These calculated values have been blurred a little, so none is exact

Q: What does approximate hybrid DFT (HSE06) give for a pair made of a Ba substitutional on Hf and a Ca substitutional on Hf (BaHf–CaHf) in baddeleyite-type HfO₂ (remark: the host may rearrange around Ba_Hf–Ca_Hf(-2))?
A: The transition level (4−/2−) below Ec is 3.57 eV.